potassium lithium vanadium sulfide (K₂LiVS₄) (space group Cm) / ML-r2SCAN+rVV10 / energy spacing of the two uppermost valence bands 0.128 eV
Hf10Ga6N (space group P-31m) / ML-r2SCAN / reflectivity (650 nm) 49.7 %
melt-quenched amorphous lanthanum silicon strontium oxynitride (La₀.₄₈Si₀.₄Sr₀.₁₂O₀.₈₅₄N₀.₅₂₄) / ML-r2SCAN+rVV10 (remark: a learned potential made the glass) / average bond length 2.309 Å
francium rubidium beryllium bromide (FrRbBeBr₄) (space group P2₁/m) / ML-r2SCAN+U+rVV10 / cell volume per atom 33.6 Å^3/atom
YO₃Al₂ (space group P6/mmm) / ML-r2SCAN / free-carrier plasma energy without interband screening 3.74 eV
intermetallic MoCu₈ (space group I4/mmm) / ML-r2SCAN / imaginary dielectric function ε_2 (interband only) at 1.25 eV 40.3
intermetallic La₃Mg₂In (space group Cmmm) / ML-r2SCAN / absorption cross section per unit volume of a small sphere in water from 400 to 700 nm 18.9 μm²/μm³
Ni15O16 (space group C2/m) / ML-r2SCAN / spontaneous magnetization 0.006 T